Machine-learning estimates, not calculations

ZnSe, mobile interstitial Pd with charge 0, zinc-blende
functional: ML-predicted r2SCAN
migration barrier: 0.43 eV

zinc-blende ZnS, W_i in charge state +3
functional: ML-estimated r2SCAN
long-range migration barrier: 1.3 eV

ZrO2 (P21/c), I migration by the interstitial mechanism, monoclinic, charge +3
functional: estimated r2SCAN
migration barrier: 2.11 eV

La2O3, -1 state of the P_O–V_O complex, hexagonal
functional: ML-predicted HSE06
long-range migration barrier: 2.85 eV

In2O3, Fe(In) diffusing via V(In) in charge state -1, bixbyite
functional: estimated r2SCAN
energy barrier for diffusion (excluding formation): 2.41 eV

GaSb, interstitial Zr in charge state +2, zinc-blende
functional: ML-r2SCAN
diffusion barrier: 1.45 eV

Sc2O3 (Ia-3), Br migration by the interstitial mechanism, bixbyite, charge -1
functional: ML-r2SCAN
kinetic barrier to long-range diffusion: 1.6 eV

AlAs (F-43m), O_As + V_As complex carrying total charge +2, zinc-blende
functional: surrogate HSE06
migration enthalpy: 2.62 eV

Ge, Ru_i, q = +2, diamond-cubic
functional: ML-predicted r2SCAN
migration barrier: 0.84 eV

rutile GeO2, Mo in interstitial configuration in charge state +1
functional: ML-predicted HSE06
energy barrier for diffusion (excluding formation): 1.51 eV

zinc-blende BAs, Y on B moving with a neighbouring V_B [+1]
functional: surrogate r2SCAN
long-range migration barrier: 3.94 eV

YF3 (Pnma), Au in interstitial configuration in charge state -1, orthorhombic
functional: ML-HSE06
migration barrier: 1.02 eV

SrTiO3 (I4/mcm), As substituting O and migrating via a O vacancy carrying total charge +1, tetragonal
functional: ML-predicted r2SCAN
migration enthalpy: 1.87 eV

GaN (P63mc), Cl migration by the vacancy mechanism, wurtzite, on N's site, paired with a vacancy of N, charge +3
functional: ML-predicted r2SCAN
hopping barrier for long-range diffusion: 3.93 eV

wurtzite AlN, Ti atom at an interstitial site in charge state +3
functional: ML-r2SCAN
diffusion barrier: 2.03 eV

Si3N4, mobile interstitial Zn carrying total charge 0, β-phase
functional: estimated r2SCAN
energy barrier for diffusion (excluding formation): 0.12 eV

zinc-blende InP, Cl_P–V_P pair in the -1 charge state
functional: ML-estimated r2SCAN
rate-limiting migration barrier: 2.31 eV

HfZrO4, Cr_int [+2], ordered ferroelectric
functional: estimated r2SCAN
migration barrier: 2.38 eV

4H-SiC, O_Si bound to a nearest-neighbour Si vacancy with charge -1
functional: ML-estimated r2SCAN
migration energy: 5.42 eV

silicon, interstitially diffusing Mn in charge state +3
functional: estimated r2SCAN
kinetic barrier to long-range diffusion: 0.91 eV

MgO, diffusing N interstitials in the +3 charge state, rock-salt
functional: estimated r2SCAN
diffusion barrier: 1.27 eV

Al2O3, Zn atom at an interstitial site with charge 0, corundum
functional: surrogate HSE06
migration barrier: 1.5 eV

wurtzite ZnO, Fe in interstitial configuration carrying total charge +3
functional: surrogate r2SCAN
diffusion barrier: 0.85 eV

Au, Ag_Au-V_Au pair, fcc
functional: ML-estimated r2SCAN
migration barrier: 0.85 eV

fluorite-type NiSi2, Be_Ni-V_Ni pair
functional: surrogate r2SCAN
migration barrier: 2.94 eV

Ga2O3 (C2/m), interstitial palladium diffusion, β-phase, charge 0
functional: ML-r2SCAN
migration barrier: 0.31 eV

garnet Y3Al5O12, S on interstitial sites in charge state -2
functional: ML-estimated r2SCAN
diffusion barrier: 1.2 eV